Machine-learning estimates, not calculations

crystal	theory	remark	result
film of Os (0001) on Ta₂C (0001) (anti-CdI2 type)	estimated r2SCAN+rVV10	this method has passed no lab check, and failed one on pairs that react	interface separation energy 6.26 J m-2
hexagonal TiSe (101̄0)/tetragonal WO₃ (001) stack	estimated r2SCAN+rVV10	this method failed a lab check: work of separation	work of separation per unit area 0.92 J m-2
fcc Cu (111)/rhombohedral Bi₄Te₃ (101̄4) stack	estimated r2SCAN+rVV10	this method failed a lab check: work of separation	work of separation per unit area 1.49 J m-2
cubic Fe (100)/tetragonal Sm₂O₂Te (103) stack	estimated r2SCAN+rVV10	this method failed a lab check: work of separation	work of separation per unit area 1.73 J m-2